Predictions of a model fitted to DFT (not calculations)

When Li4SbPSe3S4 (space group Cc) is calculated with ML-r2SCAN shifted to the HSE06 gap, the birefringence at long wavelengths is 0.069. When Se₀.₅₇As₀.₂₄Ge₀.₁₉ glass is calculated with ML-r2SCAN+rVV10 (remark: a learned potential made the glass), the mean coordination is 2.6. We ran ML-r2SCAN meta-GGA on Au8 Be9 Ca1 Mg2 (space group P2₁) and found that its reflectance (650 nm) is 67.0 %. We ran ML-r2SCAN meta-GGA on Zr11Sc3Zn4Fe9 (space group P-31m) and found that its sunlight absorbed by an opaque piece is 41.3 %. When BaHfSi2O7 (space group C2221) is calculated with ML-r2SCAN meta-GGA, the elastic constant (C44) is 56.4 GPa. When Pd4 Sr2 V3 (space group Fmmm) is calculated with ML-r2SCAN meta-GGA, the permittivity at 633 nm (ε2) is 18.8. We ran ML-r2SCAN+rVV10 shifted to the HSE06 gap on H16 Li1 N1 O1 S8 (space group P-1) and found that its Abbe number is 23.4. When Si₀.₄₄Ca₀.₂₆Ti₀.₁₅B₀.₁₅Ox glass is calculated with ML-r2SCAN with HSE06's shift (remark: a learned potential made the glass; this method failed a lab check), the refractive index at 633 nm is 1.682. We ran ML-r2SCAN meta-GGA on Bi2 Cd5 Ga4 In4 Mg5 (space group P2₁/c) and found that its permittivity at 633 nm (ε2) is 27.3. We ran ML-r2SCAN+rVV10 on Ag3 Cs1 Ho2 Te5 (space group Cmcm) and found that its formation energy with spin-orbit coupling is -1.02 eV/atom. When Al2 Cu3 Mo1 O9 (space group C2/m) is calculated with ML-r2SCAN meta-GGA, the vibrational free energy (1000 K) is -188 meV/atom. We ran ML-r2SCAN with spin–orbit coupling on Hg1 O7 P2 Sr1 (space group P2₁/c) and found that its conduction spin splitting coefficient α is 0.0000 eV Å. When Co5 Li1 S8 (space group F-43m) is calculated with ML-r2SCAN meta-GGA, the unscreened plasma energy of free electrons is 1.51 eV. We ran ML-r2SCAN meta-GGA on As1 Cr2 Ge1 Nb4 (space group P-6m2) and found that its least unscreened plasma energy over polarisations is 2.12 eV. We ran ML-r2SCAN and HSE06 on Cu2 Mg3 O6 Sr1 (space group Cm) and found that its largest shear d is 9.8 pC/N. When SnF₃(100) [Fm-3m] covered by MgO(100) [Fm-3m] is calculated with ML-r2SCAN+rVV10, the interface dipole is -1.54 eV. When C₁₀H₁₂N₆O₄S₂ (space group P-1) is calculated with ML-r2SCAN meta-GGA, the isochoric specific heat at 298 K is 1.00 J/(g K). When Be1 S2 Zr1 (space group Pnma) is calculated with ML-HSE06 hybrid DFT, the estimated least direct gap is 0.84 eV. When Al8 Au2 Pt3 Sr4 Zn3 (space group C2) is calculated with ML-r2SCAN meta-GGA, the reflectance (450 nm) is 52.0 %. We ran ML-r2SCAN with spin–orbit coupling on MgZrTeO6 (space group P-31c) and found that its conduction spin splitting is 0.0 meV. When Ni3MnCO (space group P-3m1) is calculated with ML-r2SCAN meta-GGA, the unscreened plasma energy of free electrons is 2.82 eV. We ran ML-HSE06 hybrid DFT on ordered In₀.₅Ga₀.₅F₃ (space group Pbcn) and found that its refractive index is 1.464. We ran ML-r2SCAN meta-GGA on Ca6 Pd1 Zn5 (space group Cmmm) and found that its width of hyperbolic range is 0.000 eV. When Co1 Mg1 O3 (space group R-3m) is calculated with ML-r2SCAN+U, the hydrostatic bulk modulus is 157 GPa. We ran ML-r2SCAN meta-GGA on a neutral Ca vacancy defect (Vac_Ca) in Ba1 Ca2 Si4 Zn4 (space group Immm) (Ca-rich) and found that its unrelaxed formation energy is 3.05 eV. We ran ML-r2SCAN meta-GGA on Se10 V9 Y1 (space group P4/ncc) and found that its Curie Weiss temperature is -1037 K. When ZrNi4P2 (space group P42/mnm) is calculated with ML-r2SCAN meta-GGA, the elastic constant (C13) is 160 GPa. We ran ML-r2SCAN+rVV10 and r2SCAN on Ag2Ga2S3Se (space group C2) and found that its electron polaron mass is 0.172 m_e. When Al1 As4 K2 Sc1 Se14 (space group C2) (300 K) is calculated with ML-r2SCAN meta-GGA, the lattice thermal conductivity (c) is 0.317 W/(m K). We ran ML-r2SCAN meta-GGA on Al3 Ca2 Zn1 (space group Cm) and found that its Poisson ratio is 0.194. When La8Gd8Al16O47 (space group Pm) is calculated with ML-r2SCAN meta-GGA, the Young's modulus is 296 GPa. When Cu12 P7 Zr2 (space group P-6) is calculated with ML-r2SCAN meta-GGA, the lowest plasma frequency is 1.45 eV.